Output of a DFT surrogate for known or invented materials

With an ML model of a learned potential, we obtain for (Ga2O3)0.76(Ta2O5)0.087(La2O3)0.077(SiO2)0.077 glass a ρ of 4.81 g/cm3. Calculations on (GeO2)0.718(Y2O3)0.141(Al2O3)0.083(Ta2O5)0.058 glass with an ML model of a learned potential yield a ρ of 4.29 g/cm3. With an ML model of a learned potential, we obtain for (SiO2)0.857(Y2O3)0.12(Ta2O5)0.023 glass a ρ of 3.00 g/cm3. Calculations on (SiO2)0.734(Al2O3)0.266 glass with an ML model of a learned potential yield a ρ of 2.41 g/cm3. With an ML model of a learned potential, we obtain for Ge11As8S81 glass (at.%) a ρ of 2.31 g/cm3. With an ML model of a learned potential, we obtain for Si0.58Ta0.42O1.776N0.289 glass a ρ of 4.42 g/cm3. Calculations on Ge20Te21S59 glass (at.%) with an ML model of a learned potential yield a ρ of 3.25 g/cm3. Calculations on Te16Se84 glass (at.%) with an ML model of a learned potential yield a ρ of 4.43 g/cm3. With an ML model of a learned potential, we obtain for amorphous Sb92Y8 oxynitride with 39% N a ρ of 5.14 g/cm3. Calculations on As25Sb27Te29Se19 glass (at.%) with an ML model of a learned potential yield a ρ of 5.44 g/cm3. Calculations on Ge25Se65S10 glass (at.%) with an ML model of a learned potential yield a ρ of 3.70 g/cm3. Calculations on Ge21Te79 glass (at.%) with an ML model of a learned potential yield a ρ of 5.38 g/cm3. With an ML model of a learned potential, we obtain for Si14As30Se56 glass (at.%) a ρ of 3.72 g/cm3. Calculations on (MgO)0.44(TiO2)0.31(SiO2)0.25 glass with an ML model of a learned potential yield a ρ of 3.27 g/cm3. Calculations on amorphous As52Ga6Si6Se25Te11 with an ML model of a learned potential yield a ρ of 4.49 g/cm3. With an ML model of a learned potential, we obtain for Al0.49Si0.41Y0.1O0.853N0.568 glass a ρ of 3.17 g/cm3. Calculations on Si0.55Y0.45O1.204N0.38 glass with an ML model of a learned potential yield a ρ of 3.91 g/cm3. With an ML model of a learned potential, we obtain for Si0.88Ti0.1Al0.02O1.652N0.225 glass a ρ of 2.38 g/cm3. Calculations on (SiO2)0.536(SrO)0.433(Y2O3)0.031 glass with an ML model of a learned potential yield a ρ of 3.53 g/cm3. With an ML model of a learned potential, we obtain for (La2O3)0.47(Al2O3)0.31(Ga2O3)0.22 glass a ρ of 4.94 g/cm3. With an ML model of a learned potential, we obtain for (Al2O3)0.667(MgO)0.333 glass a ρ of 2.89 g/cm3. With an ML model of a learned potential, we obtain for Ge26As18Sb9Te26S21 glass (at.%) a ρ of 4.67 g/cm3. Calculations on Si32Sb10Te10S48 glass (at.%) with an ML model of a learned potential yield a ρ of 2.45 g/cm3. With an ML model of a learned potential, we obtain for amorphous As33Si67 a ρ of 3.81 g/cm3. With an ML model of a learned potential, we obtain for Si8As32Te24Se36 glass (at.%) a ρ of 4.41 g/cm3. With an ML model of a learned potential, we obtain for (Al2O3)0.329(SiO2)0.658(Y2O3)0.013 glass a ρ of 2.53 g/cm3. Calculations on amorphous As91Sc9 oxide with an ML model of a learned potential yield a ρ of 3.52 g/cm3. Calculations on amorphous Al57La37Si6 oxide with an ML model of a learned potential yield a ρ of 4.35 g/cm3. With an ML model of a learned potential, we obtain for amorphous Ge41Sb10Te49 a ρ of 5.57 g/cm3. Calculations on amorphous Ge12Si11S57Se20 with an ML model of a learned potential yield a ρ of 2.42 g/cm3. Calculations on amorphous S61Mg39 oxynitride with 34% N with an ML model of a learned potential yield a ρ of 3.17 g/cm3. With an ML model of a learned potential, we obtain for Si0.71Al0.15Sc0.14O1.259N0.397 glass a ρ of 2.70 g/cm3.